Estimated by a model fitted to DFT

formula  functional  remark  work of interfacial separation [J m⁻²]
SrMg (111)/HfTe3 (001)  surrogate r²SCAN+rVV10  -  1.35
P63/mmc Ho(0001) on I4/mcm W5Si3(110)  surrogate r²SCAN+rVV10  -  3.76
monoclinic MoO2 (010)/LuPO4 (110)  surrogate r²SCAN+rVV10  this method failed a lab check: work of separation  0.99
P63/mmc Ta2AlC(0001) on I4/mmm SrGa4(101)  surrogate r²SCAN+rVV10  -  3.56
Zr (0001)/LaRhO3 (100)  surrogate r²SCAN+rVV10  this method failed a lab check: work of separation  5.87
Fm-3m Rh(110) on I41/amd HfSiO4(101)  surrogate r²SCAN+rVV10  this method failed a lab check: work of separation  1.68
Y2BiO2 (001)/Co2AlSi2 (0001)  surrogate r²SCAN+rVV10  -  2.54
Mg (0001)/Hf3Al3C5 (0001)  surrogate r²SCAN+rVV10  -  1.77